Crystal  Symmetry  System  Theory  Result
hexagonal Ag5Ba  P6/mmm, hexagonal  (10-10) face  ML-RPBE  RPBE ΔE_ads(*H) -0.2 eV
CaScPd2  Fm-3m  (111) surface  an ML model of the study of adsorption in HSE06 (starting from r2SCAN's structures)  HSE06 ΔE_ads(H) -0.6 eV
rhombohedral Ac4Sr2O5S3  R-3m, rhombohedral  (01-12) face  ML-RPBE  RPBE ΔE_ads(*O) 1.4 eV
tetragonal PbBe2SiP4  I-4, tetragonal  (100) face  an ML model of the study of adsorption in HSE06+D4 (starting from r2SCAN's structures)  ΔE_ads(CO) at the HSE06-D4 level -1.3 eV